Machine-learning estimates for possibly hypothetical materials (not simulated directly).

We ran ML-r2SCAN+U on GdCu3Mn4O12 (Im-3) and found that its solar absorptance α_s (opaque) is 74.6 %.
When Mg4CaSe5 (R3m) is calculated with ML-r²SCAN, the Debye velocity is 2.52 km s⁻¹.
We ran ML-r²SCAN on cubic ScMnIn₄ (F4̄3m) and found that its absorption cross section per unit volume of a small sphere in water from 700 to 1350 nm is 3.98 μm²/μm³.
When trigonal CsRbMg₄Co₂H₁₆ (P3̄m1) is calculated with ML-r2SCAN + spin-orbit coupling, the r2SCAN band gap with spin-orbit coupling is 2.43 eV.
We ran ML-r²SCAN on cubic Zr₂Au₆GaSi (Fm3̄m) and found that its solar absorptance α_s (opaque) is 39.2 %.
We ran ML-r²SCAN on tetragonal YbFCl (P4/nmm) and found that its elastic tensor component C12 is 41 GPa.
When YCuZn (C2/m) is calculated with ML-r²SCAN, the elastic tensor component C12 is 60 GPa.
We ran ML-r2SCAN + spin-orbit coupling on monoclinic CsCa₂Br₅ (P2₁/c) and found that its VB spin-splitting coefficient α is 0.0000 eV Å.